{"formula": "(130)-oriented terbium titanate surface", "sg": "Cmc2_1, #36", "xc": "ML-DFT (r2SCAN)", "remark": "4f levels left out", "predicted surface bandgap Eg [eV]": 3.3}
{"formula": "K3Y4AgS8", "sg": "P1", "case": "(01-1) surface", "xc": "ML-DFT (r2SCAN)", "predicted surface bandgap Eg [eV]": 2.0}